Estimates, from a fitted model

# ML-estimated electron affinity E_A [eV]
trigonal BaSn₀.₈₅Cu₂Si₀.₁₅S₄ [P3₁] is 3.37
Ag₂H₁₂C₃S₃Cl₂N₅.₉P₀.₁ is 2.89
K₈Sb₄Si is 1.63
SnH₅CI₂.₅Cl₀.₅N₂ is 3.88
K2LiSb is 1.84
tetragonal NaMgP [P4/nmm] is 2.58
Si0.5Ge0.5S2 [P-3m1] is 3.77
K0.97Rb0.03Cl is 0.60